Machine-learning estimates, not calculations

Q: What does ML-r2SCAN+rVV10 give for the trigonal Sm2O2S(0001)/tetragonal CuGaSe2(101) interface?
A: The ideal work of separation is 0.58 J m-2.

Task: estimate the ML-r2SCAN+rVV10 result for P63/mmc Sr(0001) on P63/mmc Nb2AlC(0001).
Answer: ideal work of separation 2.08 J m-2

Task: estimate the ML-r2SCAN+rVV10 result for the interface between Pd(111) and HfO2(001) (baddeleyite structure) (remark: this method failed a lab check: a work of adhesion's change between two substrates).
Answer: ideal work of separation 1.35 J m-2

Q: What does ML-r2SCAN+rVV10 give for the hexagonal YB2(11-20)/orthorhombic CdP2(100) interface (remark: this method failed a lab check: work of separation)?
A: The ideal work of separation is 1.54 J m-2.

Q: What does ML-r2SCAN+rVV10 give for the interface between CuAu(101) and Ti5Si3(10−10) (Mn5Si3 type) (remark: this method has passed no lab check, and failed one on pairs that react)?
A: The ideal work of separation is 3.44 J m-2.

Task: estimate the ML-r2SCAN+rVV10 result for the tetragonal Ni2B(101)/cubic Rh(111) interface.
Answer: ideal work of separation 4.46 J m-2

Task: estimate the ML-r2SCAN+rVV10 result for the orthorhombic NiGe(101)/tetragonal FePt(100) interface.
Answer: ideal work of separation 3.66 J m-2

Task: estimate the ML-r2SCAN+rVV10 result for R-3m AgInO2(01-12) on Pn-3m SiC2N4(100).
Answer: ideal work of separation 0.93 J m-2

Q: What does ML-r2SCAN+rVV10 give for the cubic Ta(111)/cubic CsF(100) interface (remark: this method failed a lab check: work of separation)?
A: The ideal work of separation is 1.03 J m-2.

Q: What does ML-r2SCAN+rVV10 give for the hexagonal Ti3Al(0001)/hexagonal Pt2B(0001) interface?
A: The ideal work of separation is 5.42 J m-2.

Task: estimate the ML-r2SCAN+rVV10 result for the tetragonal MgF2(101)/hexagonal BeO(0001)A interface.
Answer: ideal work of separation 1.96 J m-2

Q: What does ML-r2SCAN+rVV10 give for the cubic HfIr3(100)/orthorhombic Ba3GeO(010) interface (remark: this method failed a lab check: work of separation)?
A: The ideal work of separation is 1.56 J m-2.

Task: estimate the ML-r2SCAN+rVV10 result for the interface between TiAl(101) and YAlO3(010) (orthorhombic perovskite type) (remark: this method failed a lab check: a work of adhesion's change between two substrates).
Answer: ideal work of separation 2.61 J m-2

Task: estimate the ML-r2SCAN+rVV10 result for the orthorhombic InVO4(011)/cubic GaP(110) interface.
Answer: ideal work of separation 0.73 J m-2

Task: estimate the ML-r2SCAN+rVV10 result for the interface between Sb(0001) and TeO2(101) (paratellurite type) (remark: this method failed a lab check: a work of adhesion's change between two substrates).
Answer: ideal work of separation 0.24 J m-2

Task: estimate the ML-r2SCAN+rVV10 result for P63/mmc Ti(10-10) on Pnma IrGe(001).
Answer: ideal work of separation 4.6 J m-2

Task: estimate the ML-r2SCAN+rVV10 result for the cubic PdGa(100)/cubic PbF2(111) interface (remark: this method failed a lab check: work of separation).
Answer: ideal work of separation 0.56 J m-2

Task: estimate the ML-r2SCAN+rVV10 result for the cubic MgAu(100)/tetragonal Zr2Ni(211) interface.
Answer: ideal work of separation 3.06 J m-2

Task: estimate the ML-r2SCAN+rVV10 result for the cubic ZnGa2O4(100)/rhombohedral LaCuO2(01-12) interface.
Answer: ideal work of separation 1.63 J m-2

Q: What does ML-r2SCAN+rVV10 give for Cmcm InI(010) on Fm-3m PbS(100)?
A: The ideal work of separation is 0.38 J m-2.

Task: estimate the ML-r2SCAN+rVV10 result for the interface between Ba(110) and MgWO4(−111) (wolframite type) (remark: this method failed a lab check: a work of adhesion's change between two substrates).
Answer: ideal work of separation 1.33 J m-2

Task: estimate the ML-r2SCAN+rVV10 result for the cubic CoSi(100)/tetragonal BPO4(100) interface (remark: this method failed a lab check: work of separation).
Answer: ideal work of separation 0.47 J m-2

Q: What does ML-r2SCAN+rVV10 give for the orthorhombic AlGaN2(010) [wurtzite (10-10)]/monoclinic SnNb2O6(100) interface?
A: The ideal work of separation is 0.77 J m-2.

Task: estimate the ML-r2SCAN+rVV10 result for C2/m As2Te3(001) on Pnma SrCaGe(001).
Answer: ideal work of separation 1.3 J m-2